Estimated by a model fitted to DFT

When monoclinic Ir4Si5(10-1) with a hexagonal LaCu2(0001) overlayer is calculated with estimated r2SCAN+rVV10, the interfacial work of separation is 2.96 J m-2. We ran estimated r2SCAN+rVV10 on tetragonal Ba3TiS5(001) with a cubic ScAs(100) overlayer (remark: this method failed a lab check: work of separation) and found that its interfacial work of separation is 0.66 J m-2. When P63/mmc MoS2(0001) on Cmc21 Bi2GeO5(110) is calculated with estimated r2SCAN+rVV10, the interfacial work of separation is 0.25 J m-2. When P6222 TaGe2(0001) on F-43m ZnTe(111)B is calculated with estimated r2SCAN+rVV10 (remark: this method failed a lab check: work of separation), the interfacial work of separation is 1.08 J m-2. When hexagonal ScB2(11-20) with a cubic TiIr3(100) overlayer is calculated with estimated r2SCAN+rVV10, the interfacial work of separation is 5.12 J m-2. We ran estimated r2SCAN+rVV10 on C2/m CoGe(001) on I4/mmm TiH2(101) and found that its interfacial work of separation is 2.88 J m-2. When monoclinic Y2Si2O7(110) with a rhombohedral CuInO2(01-12) overlayer is calculated with estimated r2SCAN+rVV10, the interfacial work of separation is 1.14 J m-2. When cubic MgSe(100) with a rhombohedral La4Ti3O12(10-14) overlayer is calculated with estimated r2SCAN+rVV10, the interfacial work of separation is 0.68 J m-2. When cubic AgCl(110) with a B20 PdGa(110) overlayer is calculated with estimated r2SCAN+rVV10 (remark: this method failed a lab check: work of separation), the interfacial work of separation is 1.27 J m-2. We ran estimated r2SCAN+rVV10 on AlB2-type ThNi2(10-11) with an orthorhombic Y3Ge4(001) overlayer and found that its interfacial work of separation is 2.72 J m-2. We ran estimated r2SCAN+rVV10 on hexagonal Ta2GaC(0001) with an orthorhombic NiSi(011) overlayer and found that its interfacial work of separation is 4.82 J m-2. When orthorhombic LaYO3(110) with a hexagonal NbSe2(0001) overlayer is calculated with estimated r2SCAN+rVV10 (remark: this method failed a lab check: work of separation), the interfacial work of separation is 0.53 J m-2. We ran estimated r2SCAN+rVV10 on Fd-3m Bi2Ru2O7(100) on Fm-3m YB12(100) and found that its interfacial work of separation is 2.94 J m-2. We ran estimated r2SCAN+rVV10 on tetragonal Ti5Se4(110) with a fcc Co(100) overlayer and found that its interfacial work of separation is 2 J m-2. We ran estimated r2SCAN+rVV10 on hexagonal WSe2(0001) with a B20 PdGa(111) overlayer (remark: this method failed a lab check: work of separation) and found that its interfacial work of separation is 0.87 J m-2. When cubic ScNiBi(110) with a hexagonal Y5Ge3(10-10) overlayer is calculated with estimated r2SCAN+rVV10 (remark: this method failed a lab check: work of separation), the interfacial work of separation is 2.12 J m-2. We ran estimated r2SCAN+rVV10 on orthorhombic FeSe2(010) with a cubic GaAs(110) overlayer and found that its interfacial work of separation is 0.56 J m-2. We ran estimated r2SCAN+rVV10 on monoclinic Nb2O5(111) with a trigonal SiTe2(10-10) overlayer (remark: this method failed a lab check: work of separation) and found that its interfacial work of separation is 0.3 J m-2. We ran estimated r2SCAN+rVV10 on Cmcm CaTi2O4(010) on P6/mmm ThIr5(11-21) and found that its interfacial work of separation is 2.91 J m-2. When cubic KBr(110) with a trigonal PtSe2(0001) overlayer is calculated with estimated r2SCAN+rVV10 (remark: this method failed a lab check: work of separation), the interfacial work of separation is 0.27 J m-2. When Fm-3m PtIn2(110) on P63/mmc Ho(10-11) is calculated with estimated r2SCAN+rVV10, the interfacial work of separation is 2.74 J m-2. When orthorhombic CoB(210) with a tetragonal TiGa3(001) overlayer is calculated with estimated r2SCAN+rVV10, the interfacial work of separation is 3.43 J m-2. When P63/mmc Co(10-11) on Pm-3n Nb3Au(110) is calculated with estimated r2SCAN+rVV10, the interfacial work of separation is 4.75 J m-2. When cubic SrTiO3(100) with a rock-salt NaH(100) overlayer is calculated with estimated r2SCAN+rVV10, the interfacial work of separation is 1.01 J m-2.